Machine-learning estimates, not calculations

{"compound": "film of V(100) on LaMg3(110)", "method": "surrogate r²SCAN+rVV10", "work of separation [J/m²]": 2.55}
{"compound": "I4/mmm TiAl3(001) on C2/m TiO(20-1)", "method": "surrogate r²SCAN+rVV10", "work of separation [J/m²]": 2.55}
{"compound": "Pb(111) bonded to Nb2C(01−11) (anti-CdI2 structure)", "method": "surrogate r²SCAN+rVV10", "remark": "this method has passed no lab check, and failed one on pairs that react", "work of separation [J/m²]": 1.9}
{"compound": "film of Pb(100) on Li(100)", "method": "surrogate r²SCAN+rVV10", "work of separation [J/m²]": 1.44}
{"compound": "film of Al(111) on V2AlC(0001)", "method": "surrogate r²SCAN+rVV10", "work of separation [J/m²]": 4.8}
{"compound": "I4/mcm TiSb2(112) on Pm-3m ScPt3(111)", "method": "surrogate r²SCAN+rVV10", "work of separation [J/m²]": 2.86}
{"compound": "Zr(0001) on YPO4(100) (zircon structure)", "method": "surrogate r²SCAN+rVV10", "remark": "this method failed a lab check: a work of adhesion's change between two substrates", "work of separation [J/m²]": 1.46}
{"compound": "film of Ag3Sn(021) on TaNi3(010)", "method": "surrogate r²SCAN+rVV10", "work of separation [J/m²]": 3.19}
{"compound": "film of orthorhombic perovskite BaTiO3(100) on Cu2CdSnS4(001)", "method": "surrogate r²SCAN+rVV10", "work of separation [J/m²]": 0.87}
{"compound": "Im-3m V(100) on R-3 CaSnF6(01-12)", "method": "surrogate r²SCAN+rVV10", "remark": "this method failed a lab check: work of separation", "work of separation [J/m²]": 2.88}
{"compound": "film of Al(100) on ZrSiSe(001)", "method": "surrogate r²SCAN+rVV10", "work of separation [J/m²]": 0.54}
{"compound": "film of Sc3InN(110) on AgAlTe2(103)", "method": "surrogate r²SCAN+rVV10", "remark": "this method failed a lab check: work of separation", "work of separation [J/m²]": 1.86}
{"compound": "film of Pd5B2(100) on Ca2Al2O5(010)", "method": "surrogate r²SCAN+rVV10", "remark": "this method failed a lab check: work of separation", "work of separation [J/m²]": 1.36}
{"compound": "film of Li(100) on CuRhO2(01-12)", "method": "surrogate r²SCAN+rVV10", "remark": "this method failed a lab check: work of separation", "work of separation [J/m²]": 2.66}
{"compound": "film of InGaO3(10-10) on Ta3N5(001)", "method": "surrogate r²SCAN+rVV10", "work of separation [J/m²]": 1.28}
{"compound": "film of Ta(110) on CsICl2(01-12)", "method": "surrogate r²SCAN+rVV10", "remark": "this method failed a lab check: work of separation", "work of separation [J/m²]": 2.56}
{"compound": "film of MoSi2(110) on In4Se3(100)", "method": "surrogate r²SCAN+rVV10", "remark": "this method failed a lab check: work of separation", "work of separation [J/m²]": 1.38}
{"compound": "Pm-3m LaCd(110) on R-3 ZnSnF6(01-12)", "method": "surrogate r²SCAN+rVV10", "remark": "this method failed a lab check: work of separation", "work of separation [J/m²]": 3.56}
{"compound": "film of Cu2ZnGeSe4(001) on BeTe(100)", "method": "surrogate r²SCAN+rVV10", "work of separation [J/m²]": 0.97}
{"compound": "film of V2GaC(0001) on WC(10-10)", "method": "surrogate r²SCAN+rVV10", "work of separation [J/m²]": 6.34}
{"compound": "film of RhTe(10-10) on Ba3P2O8(0001)", "method": "surrogate r²SCAN+rVV10", "remark": "this method failed a lab check: work of separation", "work of separation [J/m²]": 0.29}
{"compound": "K(110) bonded to YAlO3(100) (orthorhombic perovskite structure)", "method": "surrogate r²SCAN+rVV10", "remark": "this method failed a lab check: a work of adhesion's change between two substrates", "work of separation [J/m²]": 0.57}
{"compound": "Ag(001) bonded to O-terminated PdCoO2(0001) (delafossite structure)", "method": "surrogate r²SCAN+rVV10", "remark": "this method has passed no lab check, and failed one on pairs that react", "work of separation [J/m²]": 2.55}
{"compound": "Pm-3m Sr3SnO(100) on P63/mmc Ru(10-11)", "method": "surrogate r²SCAN+rVV10", "work of separation [J/m²]": 2.42}
{"compound": "film of Ni3Ge(111) on Zr5Al3C(0001)", "method": "surrogate r²SCAN+rVV10", "work of separation [J/m²]": 3.79}
{"compound": "P63/mcm Ti5Si3(0001) on R-3m Bi2GeTe4(0001)", "method": "surrogate r²SCAN+rVV10", "remark": "this method failed a lab check: work of separation", "work of separation [J/m²]": 2}
{"compound": "I4/mcm Ta2Si(112) on P63/mmc Ti(0001)", "method": "surrogate r²SCAN+rVV10", "work of separation [J/m²]": 4.8}
{"compound": "film of Cd(10-10) on HfGe2(021)", "method": "surrogate r²SCAN+rVV10", "work of separation [J/m²]": 1.23}
{"compound": "film of Pd3Te2(021) on Ru5Si3(010)", "method": "surrogate r²SCAN+rVV10", "work of separation [J/m²]": 2.83}
{"compound": "Fd-3m SrPd2(100) on Fd-3m La2Sn2O7(100)", "method": "surrogate r²SCAN+rVV10", "remark": "this method failed a lab check: work of separation", "work of separation [J/m²]": 3.59}
{"compound": "film of TiRe(110) on CaZnF4(001)", "method": "surrogate r²SCAN+rVV10", "remark": "this method failed a lab check: work of separation", "work of separation [J/m²]": 1.49}
{"compound": "film of Hf3AlN(010) on Ti2O3(0001)", "method": "surrogate r²SCAN+rVV10", "work of separation [J/m²]": 2.98}